Neural-network predictions for known or invented materials:

Pm-3m RbCaF3(100) on Pmn21 Cu2MgSiS4(010) / ML-r²SCAN+rVV10 with HSE06 band edges / hole barrier from the film into the substrate: -3.64 eV
IrAs₃(100) (Im3̄)/Na₃N(101̄0) (P6/mmm) heterojunction / ML-r²SCAN+rVV10 with HSE06 band edges / hole barrier from the film into the substrate: 1.19 eV
Fm-3m ThO2(111) on Cm ScAl3N4(010) [wurtzite (11-20)] / ML-r²SCAN+rVV10 with HSE06 band edges / hole barrier from the film into the substrate: -1.43 eV
CsPbBr₃(110) (Pm3̄m)/TeO₂(110) (P4₁2₁2) heterojunction / ML-r²SCAN+rVV10 with HSE06 band edges / hole barrier from the film into the substrate: 1.98 eV
BaMoO₄(001) (I4₁/a)/BaO(100) (Fm3̄m) heterojunction / ML-r²SCAN+rVV10 with HSE06 band edges / hole barrier from the film into the substrate: -2.53 eV
Pnma BaBr2(001) on Fd-3m Ge(100) / ML-r²SCAN+rVV10 with HSE06 band edges / hole barrier from the film into the substrate: -3.06 eV
BaNb₂O₆(021) (C222₁)/Si(100) (Fd3̄m) heterojunction / ML-r²SCAN+rVV10 with HSE06 band edges / hole barrier from the film into the substrate: -3.58 eV
Fm-3m BaF2(110) on P-3m1 ThCu2P2(0001) / ML-r²SCAN+rVV10 with HSE06 band edges / hole barrier from the film into the substrate: -4.89 eV
MgCl₂(0001) (P3̄m1)/Sr₃Ti₂O₇(001) (I4/mmm) heterojunction / ML-r²SCAN+rVV10 with HSE06 band edges / hole barrier from the film into the substrate: -4.34 eV
Bi₂In₄S₉(100) (P2₁/m)/Al₆Se₇(101) (P2₁/m) heterojunction, fit 2 / ML-r²SCAN+rVV10 with HSE06 band edges / hole barrier from the film into the substrate: -1.97 eV
B(011̄2) (R3̄m)/MgSiAs₂(101) (I4̄2d) heterojunction / ML-r²SCAN+rVV10 with HSE06 band edges / hole barrier from the film into the substrate: 0.36 eV
InGaN₂(100) (Pmc2₁) [wurtzite (11-20)]/BiInO₃(110) (Pna2₁) heterojunction / ML-r²SCAN+rVV10 with HSE06 band edges / hole barrier from the film into the substrate: 0.72 eV
F-43m InAs(110) on P42/nmc HfO2(001), fit 4 / ML-r²SCAN+rVV10 with HSE06 band edges / hole barrier from the film into the substrate: 3.61 eV
Te(101̄0) (P3₁21)/SiO₂(100) (P4₁2₁2) heterojunction, fit 3 / ML-r²SCAN+rVV10 with HSE06 band edges / hole barrier from the film into the substrate: 4.00 eV
KF(100) (Fm3̄m)/CuGaS₂(101) (I4̄2d) heterojunction, fit 2 / ML-r²SCAN+rVV10 with HSE06 band edges / hole barrier from the film into the substrate: -2.93 eV
AgBr(100) (Fm3̄m)/InTaO₄(110) (P2/c) heterojunction / ML-r²SCAN+rVV10 with HSE06 band edges / hole barrier from the film into the substrate: 2.06 eV
P-4m2 AlInP2(100) [zincblende (110)] on Pnma Sr2Si(010), fit 3 / ML-r²SCAN+rVV10 with HSE06 band edges / hole barrier from the film into the substrate: -0.81 eV
Cu₂ZnGeS₄(001) (I4̄2m)/Na₂Se(111) (Fm3̄m) heterojunction / ML-r²SCAN+rVV10 with HSE06 band edges / hole barrier from the film into the substrate: 0.55 eV
La₂O₂Te(102) (I4/mmm)/InP(100) (F4̄3m) heterojunction / ML-r²SCAN+rVV10 with HSE06 band edges / hole barrier from the film into the substrate: -0.04 eV
Ag₂SO₄(001) (Fddd)/Ca₂Si(100) (Pnma) heterojunction / ML-r²SCAN+rVV10 with HSE06 band edges / hole barrier from the film into the substrate: -2.46 eV
YCrO₃(001) (Pnma)/ZnP₂(001) (P4₃2₁2) heterojunction / ML-r²SCAN+rVV10 with HSE06 band edges / hole barrier from the film into the substrate: -1.41 eV
LaYO₃(100) (Pnma)/SnF₄(001) (I4/mmm) heterojunction / ML-r²SCAN+rVV10 with HSE06 band edges / hole barrier from the film into the substrate: 3.96 eV
LiI(100) (Fm3̄m)/BaTiO₃(210) (P4mm) heterojunction, fit 3 / ML-r²SCAN+rVV10 with HSE06 band edges / hole barrier from the film into the substrate: 1.11 eV
AlSb(110) (F4̄3m)/MgAl₂O₄(100) (Fd3̄m) heterojunction, fit 4 / ML-r²SCAN+rVV10 with HSE06 band edges / hole barrier from the film into the substrate: 4.34 eV
ZrSiO₄(100) (I4₁/amd)/InSe(0001) (R3m) heterojunction / ML-r²SCAN+rVV10 with HSE06 band edges / hole barrier from the film into the substrate: -3.30 eV
CdF₂(110) (Fm3̄m)/Pd₃P₂S₈(0001) (P3̄m1) heterojunction / ML-r²SCAN+rVV10 with HSE06 band edges / hole barrier from the film into the substrate: -1.35 eV
CuBr(100) (F4̄3m)/CaCN₂(011̄2) (R3̄m) heterojunction / ML-r²SCAN+rVV10 with HSE06 band edges / hole barrier from the film into the substrate: 1.07 eV
Ba₂PbO₄(110) (I4/mmm)/CaHCl(001) (P4/nmm) heterojunction / ML-r²SCAN+rVV10 with HSE06 band edges / hole barrier from the film into the substrate: 0.00 eV
YN(100) (Fm3̄m)/Ga₂O₃(101̄1) (R3̄c) heterojunction / ML-r²SCAN+rVV10 with HSE06 band edges / hole barrier from the film into the substrate: 3.03 eV
Fm-3m Li2S(110) on F-43m InAs(110) / ML-r²SCAN+rVV10 with HSE06 band edges / hole barrier from the film into the substrate: -1.87 eV
SrZrO₃(001) (Pnma)/KLaTe₂(101̄1) (R3̄m) heterojunction / ML-r²SCAN+rVV10 with HSE06 band edges / hole barrier from the film into the substrate: -2.60 eV
YF₃(101) (Pnma)/Cu₃VSe₄(110) (P4̄3m) heterojunction / ML-r²SCAN+rVV10 with HSE06 band edges / hole barrier from the film into the substrate: -5.90 eV